amorphous La51Te49 oxide / ML-r2SCAN with HSE06's shift (remark: a learned potential made the glass; this method failed a lab check) / estimated Tauc gap 3.82 eV
a-Sn₁₀Ge₄₅Te₄₅ (at.%) / ML-r2SCAN with HSE06's shift (remark: a learned potential made the glass; this method failed a lab check) / estimated Tauc gap 0.30 eV
a-Si₂₁As₁₂Sb₅₁Te₁₆ (at.%) / ML-r2SCAN with HSE06's shift (remark: a learned potential made the glass; this method failed a lab check) / estimated Tauc gap 0.32 eV
amorphous Zr45P34Ca21 oxide / ML-r2SCAN with HSE06's shift (remark: a learned potential made the glass; this method failed a lab check) / estimated Tauc gap 5.59 eV
amorphous Zn52W25Ge19Al4 oxide / ML-r2SCAN with HSE06's shift (remark: a learned potential made the glass; this method failed a lab check) / estimated Tauc gap 4.14 eV
a-Pt₇₀Ge₉Te₂₁ (at.%) / ML-r2SCAN with HSE06's shift (remark: a learned potential made the glass; this method failed a lab check) / estimated Tauc gap 2.44 eV
a-In₂O₃–ZnO–ZrO₂ (53.8 mol% In₂O₃, 24.6 mol% ZnO, 21.5 mol% ZrO₂) / ML-r2SCAN with HSE06's shift (remark: a learned potential made the glass; this method failed a lab check) / estimated Tauc gap 2.48 eV
a-Ge₃₃Sb₁₆Se₅₁ (at.%) / ML-r2SCAN with HSE06's shift (remark: a learned potential made the glass; this method failed a lab check) / estimated Tauc gap 0.91 eV
amorphous In55Hf34W7Mg4 oxide / ML-r2SCAN with HSE06's shift (remark: a learned potential made the glass; this method failed a lab check) / estimated Tauc gap 3.57 eV
a-SiO₂–HfO₂–GeO₂ (62 mol% SiO₂, 32 mol% HfO₂, 6 mol% GeO₂) / ML-r2SCAN with HSE06's shift (remark: a learned potential made the glass; this method failed a lab check) / estimated Tauc gap 6.14 eV
a-Si₀.₆₇Sc₀.₂₈Al₀.₀₅O₁.₆N₀.₁₆ / ML-r2SCAN with HSE06's shift (remark: a learned potential made the glass; this method failed a lab check) / estimated Tauc gap 5.49 eV
amorphous Si76B14Ca10 oxynitride with 10% N / ML-r2SCAN with HSE06's shift (remark: a learned potential made the glass; this method failed a lab check) / estimated Tauc gap 6.30 eV
a-ZrO₂–Bi₂O₃–TiO₂ (63.6 mol% ZrO₂, 15.6 mol% Bi₂O₃, 20.8 mol% TiO₂) / ML-r2SCAN with HSE06's shift (remark: a learned potential made the glass; this method failed a lab check) / estimated Tauc gap 3.90 eV
a-ZrO₂–La₂O₃ (90.1 mol% ZrO₂, 9.9 mol% La₂O₃) / ML-r2SCAN with HSE06's shift (remark: a learned potential made the glass; this method failed a lab check) / estimated Tauc gap 5.15 eV
a-La₀.₄₅Hf₀.₃₇Al₀.₁₈O₀.₈₃N₀.₅₇ / ML-r2SCAN with HSE06's shift (remark: a learned potential made the glass; this method failed a lab check) / estimated Tauc gap 3.40 eV
amorphous Ge46Zr41Nb13 oxide / ML-r2SCAN with HSE06's shift (remark: a learned potential made the glass; this method failed a lab check) / estimated Tauc gap 4.75 eV
amorphous In7Se81Te12 / ML-r2SCAN with HSE06's shift (remark: a learned potential made the glass; this method failed a lab check) / estimated Tauc gap 1.08 eV
a-Ge₃₉As₂₉Se₃₂ (at.%) / ML-r2SCAN with HSE06's shift (remark: a learned potential made the glass; this method failed a lab check) / estimated Tauc gap 0.72 eV
a-HfO₂–SiO₂–BaO (59 mol% HfO₂, 27 mol% SiO₂, 14 mol% BaO) / ML-r2SCAN with HSE06's shift (remark: a learned potential made the glass; this method failed a lab check) / estimated Tauc gap 5.77 eV
amorphous Hf78Cu16Ti6 oxide / ML-r2SCAN with HSE06's shift (remark: a learned potential made the glass; this method failed a lab check) / estimated Tauc gap 4.20 eV
amorphous Sb14Ba9Se77 / ML-r2SCAN with HSE06's shift (remark: a learned potential made the glass; this method failed a lab check) / estimated Tauc gap 1.40 eV
a-Al₂O₃–ZrO₂–La₂O₃ (41.7 mol% Al₂O₃, 48.5 mol% ZrO₂, 9.8 mol% La₂O₃) / ML-r2SCAN with HSE06's shift (remark: a learned potential made the glass; this method failed a lab check) / estimated Tauc gap 5.56 eV
amorphous Ge33Sb19S38Te10 / ML-r2SCAN with HSE06's shift (remark: a learned potential made the glass; this method failed a lab check) / estimated Tauc gap 0.71 eV
a-Ta₂O₅–Bi₂O₃–BaO (33.3 mol% Ta₂O₅, 29.3 mol% Bi₂O₃, 37.4 mol% BaO) / ML-r2SCAN with HSE06's shift (remark: a learned potential made the glass; this method failed a lab check) / estimated Tauc gap 3.98 eV